Surrogate-model predictions

formula & theory & remark & W$_{sep}$ [J/m2] \\
\hline
D0a TaNi$_{3}$(100)/hexagonal Cd(0001) junction & surrogate r²SCAN+rVV10 & - & 2.49 \\
Nb(110) on BaWO4(101) (scheelite structure) & surrogate r²SCAN+rVV10 & this method failed a lab check: a work of adhesion's change between two substrates & 0.81 \\
α-Pt$_{2}$Si(100)/CsCl-type HoHg(100) junction & surrogate r²SCAN+rVV10 & - & 3.72 \\
Fm-3m Pt(100) on I4/mmm NbPd3(001) & surrogate r²SCAN+rVV10 & - & 6.7 \\
tetragonal NbAs(103)/orthorhombic ZrTe$_{5}$(010) junction & surrogate r²SCAN+rVV10 & - & 0.51 \\
tetragonal Mn$_{2}$Au(001)/rock-salt ThP(100) junction & surrogate r²SCAN+rVV10 & - & 2.15 \\
cubic LuPd(110)/skutterudite IrAs$_{3}$(110) junction & surrogate r²SCAN+rVV10 & this method failed a lab check: work of separation & 2.56 \\
cubic Fe(100)/orthorhombic BaZnF$_{4}$(110) junction & surrogate r²SCAN+rVV10 & this method failed a lab check: work of separation & 1.02 \\
cubic Ba$_{3}$SnO(100)/tetragonal TmOI(001) junction & surrogate r²SCAN+rVV10 & this method failed a lab check: work of separation & 0.91 \\
trigonal Ta$_{2}$C(01$\bar{1}$1)/rhombohedral KLaO$_{2}$(0001) junction & surrogate r²SCAN+rVV10 & this method failed a lab check: work of separation & 0.44 \\
cubic TiRu(100)/rhombohedral Sb(01$\bar{1}$5) junction & surrogate r²SCAN+rVV10 & - & 3.11 \\
hexagonal NiSb(0001)/hexagonal Ti(10$\bar{1}$0) junction & surrogate r²SCAN+rVV10 & - & 4.57 \\
hexagonal Nd(0001)/WC-type MoP(10$\bar{1}$1) junction & surrogate r²SCAN+rVV10 & - & 3.26 \\
B2 VTc(110)/hexagonal AuSn(0001) junction & surrogate r²SCAN+rVV10 & - & 3.17 \\
hexagonal Ti$_{2}$AlC(0001)/1T'-MoTe$_{2}$(001) junction & surrogate r²SCAN+rVV10 & - & 2.32 \\
hexagonal Li$_{3}$As(0001)/monoclinic TaON(100) junction & surrogate r²SCAN+rVV10 & - & 1.07 \\
hexagonal WC(10$\bar{1}$0)/anti-Ruddlesden-Popper Ca$_{4}$P$_{2}$O(001) junction & surrogate r²SCAN+rVV10 & this method failed a lab check: work of separation & 1.22 \\
P42/mnm V8N(100) on Fm-3m Au(110) & surrogate r²SCAN+rVV10 & - & 3.87 \\
WC-type ZrTe(11$\bar{2}$0)/rhombohedral KLaO$_{2}$(0001) junction & surrogate r²SCAN+rVV10 & this method failed a lab check: work of separation & 0.31 \\
WC-type ZrTe(11$\bar{2}$0)/rock-salt MgO(100) junction & surrogate r²SCAN+rVV10 & this method failed a lab check: work of separation & 0.36 \\
bcc Ta(110)/orthorhombic ZnSb(001) junction & surrogate r²SCAN+rVV10 & this method failed a lab check: work of separation & 2.39 \\
cubic Fe(110)/orthorhombic W$_{2}$C(101) junction & surrogate r²SCAN+rVV10 & - & 4.43 \\
cubic ScSe(100)/orthorhombic CaZrO$_{3}$(100) junction & surrogate r²SCAN+rVV10 & this method failed a lab check: work of separation & 1.01 \\
orthorhombic AlGaN$_{2}$(100) [wurtzite (11-20)]/cubic RbF(100) junction & surrogate r²SCAN+rVV10 & - & 0.57 \\
NaTl-type LiGa(110)/orthorhombic ScSi(001) junction & surrogate r²SCAN+rVV10 & - & 1.57 \\
tetragonal W$_{2}$B(101)/tetragonal Pd$_{4}$Se(110) junction & surrogate r²SCAN+rVV10 & - & 5.08 \\
cubic ScB$_{12}$(100)/WC-type ZrTe(10$\bar{1}$0) junction & surrogate r²SCAN+rVV10 & - & 0.68 \\
tetragonal AlInAs$_{2}$(100) [zincblende (110)]/tetragonal RuIn$_{3}$(101) junction & surrogate r²SCAN+rVV10 & - & 1.52 \\
delafossite PtCoO$_{2}$(0001)/tetragonal Ca$_{3}$BN$_{3}$(110) junction & surrogate r²SCAN+rVV10 & this method failed a lab check: work of separation & 3.06 \\
hexagonal Hf$_{5}$Ge$_{3}$(10$\bar{1}$0)/cubic ScSe(100) junction & surrogate r²SCAN+rVV10 & - & 1.89 \\
Fm-3m YH2(110) on Fm-3m Au(100) & surrogate r²SCAN+rVV10 & - & 2.23 \\
rhombohedral GeTe(11$\bar{2}$0)/rhombohedral NaNO$_{3}$(0001) junction & surrogate r²SCAN+rVV10 & - & 0.24 \\